- rhombohedral Ba₃W₂O₉(11-23)/rhombohedral NaYS₂(0001) heterojunction: ML-r2SCAN+rVV10 with HSE06 band edges valence band step from the substrate to the film -2.49 eV
- P42/mnm ZnF2(110) on I-42d CdSnAs2(110): ML-r2SCAN+rVV10 with HSE06 band edges valence band step from the substrate to the film -4.40 eV
- P63/m Si3N4(0001) on I-42d CuInS2(110): ML-r2SCAN+rVV10 with HSE06 band edges valence band step from the substrate to the film -0.70 eV
- antifluorite Na₂O(111)/trigonal Nd₂O₂Se(01-11) heterojunction: ML-r2SCAN+rVV10 with HSE06 band edges (remark: 4f levels left out) valence band step from the substrate to the film -0.63 eV
- P4/nmm LaCuOS(102) on I4/mmm Ba2ZrO4(001), fit 2: ML-r2SCAN+rVV10 with HSE06 band edges valence band step from the substrate to the film 1.95 eV
- cubic GaSb(110)/kesterite Cu₂ZnSnS₄(100) heterojunction: ML-r2SCAN+rVV10 with HSE06 band edges valence band step from the substrate to the film 0.80 eV
- trigonal BaMg₂Sb₂(0001)/rhombohedral CuInO₂(01-12) heterojunction: ML-r2SCAN+rVV10 with HSE06 band edges valence band step from the substrate to the film 1.19 eV
- C2221 BaNb2O6(021) on Fm-3m AgCl(100): ML-r2SCAN+rVV10 with HSE06 band edges valence band step from the substrate to the film -1.67 eV